Estimates, from a fitted model

Each compound, then its ML-estimated optical dielectric constant
NbPS₄ [No. 5]: 7.4
CaNaO2: 2.9
BaFe₂B₂O₇ [No. 155]: 3.7
CaHo2Sc2TeO10: 3.9
PbZr₀.₂₅Ti₀.₇₅O₃: 5.8
BeSnF₆: 2.0
Sc₇YO₁₂ [No. 8]: 4.1
LiMn₁.₇₂Ti₀.₂₈O₄: 5.3